Task: estimate the ML-r2SCAN+U result for the (0001) surface of Pb4GaO5 (space group P63/mmc).
Answer: ionization energy 4.44 eV

Q: What does ML-r2SCAN give for RuOsTe4 (space group P21/c)?
A: The clamped-ion dielectric permittivity ε(∞) is 17.8.

Task: estimate the ML-r2SCAN+rVV10 result for Bi3 I7 S1 (space group P3m1).
Answer: effective mass of holes 2.30 m₀

Q: What does ML-r2SCAN give for Cu12 Ge14 Mn4 Pr9 (space group P1)?
A: The resistivity ρ at 300 K is 96 μΩ-cm.

Task: estimate the ML-r2SCAN result for CsMg2Ga6Si2N11 (space group C2221).
Answer: estimated Eg 1.70 eV

Q: What does ML-r2SCAN give for amorphous magnesium silicon oxynitride (Si/(Mg+Si) = 0.23, N/(N+O) = 0.34) (remark: a learned potential made the glass)?
A: The estimated electronic gap counting tail states is 2.61 eV.

Q: What does ML-r2SCAN give for amorphous silicon tantalum aluminum oxynitride (Ta/(Si+Ta+Al) = 0.27, Al/(Si+Ta+Al) = 0.07, N/(N+O) = 0.2) (remark: a learned potential made the glass)?
A: The energy of formation is -2.47 eV/atom.

Q: What does ML-r2SCAN+rVV10 give for trigonal Ni₂In₃ (0001)/monoclinic MgWO₄ (010) (remark: this method failed a lab check)?
A: The ideal work of separation is 0.57 J/m^2.

Q: What does an ML model of a dielectric-dependent hybrid+SOC give for the interface of AgNbO₃ with SrTi₀.₂₅Ge₀.₇₅O₃ grown on LaAl₀.₇₅Sc₀.₂₅O₃(001) (remark: this method failed a lab check)?
A: The conduction band offset Ec(second layer) − Ec(first layer) is 1.33 eV.

Q: What does ML-r2SCAN give for Nb4 O12 Sn1 Sr1 (space group P1̄)?
A: The direction-averaged coefficient of linear thermal expansion (CLTE) at 300 K is 6.4 ppm/K.

Q: What does ML-r2SCAN give for amorphous SiO2/HfO2 with an oxide layer of 50% Tm and 50% Sn (remark: a learned potential made the glass; this method failed a lab check; the HfO2 is largely crystalline)?
A: The ΔVth is -0.136 V.

Q: What does ML-r2SCAN give for amorphous Mo84Si11Co5 (remark: a learned potential made the glass; the modulus is about 15% above a fully relaxed glass's)?
A: The tensile modulus is 183 GPa.

Q: What does ML-r2SCAN+rVV10 with HSE06 band edges give for 1L Sb₂Te₃ in contact with As (0001) (remark: this method failed a lab check)?
A: The Ec − EF at the interface is -0.11 eV.

Q: What does ML-r2SCAN give for the (001) surface of Nb5V2 (space group I4/mmm)?
A: The E_vac − EF is 3.69 eV.

Q: What does ML-r2SCAN+rVV10 give for Im-3m Na(110) on I41/amd WB(001) (remark: this method failed a lab check)?
A: The ideal work of separation is 1.29 J/m^2.

Task: estimate the ML-r2SCAN result for Al2 Cr3 O12 (space group P2₁/c).
Answer: effective mass of holes 8.7 m₀

Q: What does ML-r2SCAN+rVV10 give for bcc V (110)/trigonal SrMg₂N₂ (0001) (remark: this method failed a lab check)?
A: The ideal work of separation is 1.98 J/m^2.

Task: estimate the ML-r2SCAN result for amorphous germanium strontium oxynitride (Sr/(Ge+Sr) = 0.44, N/(N+O) = 0.33) (remark: a learned potential made the glass).
Answer: energy of formation -2.00 eV/atom

Task: estimate the ML-r2SCAN, quasi-harmonic to first order result for Pd6Cu16Si7 (space group Fm-3m).
Answer: mean linear thermal expansion coefficient at 300 K from r2SCAN 14.8 ppm/K

Q: What does ML-r2SCAN give for the VCoSi–α-Ga₂O₃ (0001) interface?
A: The energy per unit interface area is 0.62 J/m^2.

Q: What does ML-HSE06+SOC give for the interface of InAsP (25% P) with ZnTe grown on InP(001) (remark: this method failed a lab check)?
A: The conduction band offset Ec(second layer) − Ec(first layer) is 1.44 eV.

Task: estimate the ML-PBEsol result for Al10 Sc1 Y3 Zn6 (space group P6₃/mmc).
Answer: elastic shear modulus 56 GPa

Task: estimate the ML-r2SCAN result for YRuIn5 (space group P4/mmm).
Answer: elastic shear modulus 41.8 GPa

Q: What does ML-r2SCAN give for the crystalline Ru₃W/a-ZrO₂ interface (remark: a learned potential made the glass)?
A: The work of separation with slabs frozen at the interface geometry is 2.26 J/m^2.

Q: What does ML-r2SCAN+rVV10 with HSE06 band edges give for 1L MoSSe (S side down) in contact with Tl (011̄2) (remark: this method failed a lab check)?
A: The Ec − EF at the interface is 0.19 eV.

Task: estimate the ML-HSE06 result for Mn8 Sb8 Sm3 Yb1 (space group R3m) (remark: 4f levels left out).
Answer: estimated Eg 0.13 eV

Q: What does ML-r2SCAN give for In1 La1 Nb2 O7 Se1 (space group P1̄) (at 300 K)?
A: The isotope-pure lattice thermal conductivity (LTC) is 2.52 W/m-K.

Task: estimate the ML-HSE06, on the structure from r2SCAN+U result for Np3 O30 Sb2 W5 (space group R3̄).
Answer: clamped-ion dielectric permittivity ε(∞) 4.10

Q: What does ML-HSE06 give for amorphous Ga₀.₀₉Si₀.₀₆Se₀.₈₅ (remark: a learned potential made the glass)?
A: The estimated band gap (tail states excluded) is 2.06 eV.

Q: What does ML-r2SCAN with HSE06 band edges give for interstitial Br in RbSbBrF3 (space group P-1) (remark: further charges may be stable)?
A: The charge-state transition level (+/0) referenced to the VBM is 1.55 eV.

Q: What does ML-r2SCAN+rVV10 with HSE06 band edges give for R32 Ga7Te10(01-12) on P4/nmm SrHCl(001)?
A: The valence band offset Ev(film) − Ev(substrate) is 1.84 eV.

Task: estimate the ML-r2SCAN result for the Zr₃Ni/a-Al₂O₃ interface (remark: a learned potential made the glass; this method failed a lab check).
Answer: EWF 3.68 eV